Values estimated by a neural network (not simulated directly):

Pm-3m LaAlO3(110) on Cc Cu2SnS3(010) by ML-r2SCAN+rVV10 (remark: this method failed a lab check) -> work of separation W_sep 1.28 J m-2